Estimated by a model fitted to DFT

Task: estimate the estimated r²SCAN+rVV10 result for Pm-3m LaB6(111) on P63/mmc NiSb(10-10).
Answer: work of separation 0.88 J/m²

Task: estimate the estimated r²SCAN+rVV10 result for a film of WC(101̄0) on MgAl₂C₂(0001) (remark: this method failed a lab check: work of separation).
Answer: work of separation 2.16 J/m²

Q: What does estimated r²SCAN+rVV10 give for Fm-3m Rh(111) on P63/mmc Cd(10-10)?
A: The work of separation is 2.94 J/m².

Task: estimate the estimated r²SCAN+rVV10 result for a film of NiSb₂(010) on CsO(011) (remark: this method failed a lab check: work of separation).
Answer: work of separation 0.44 J/m²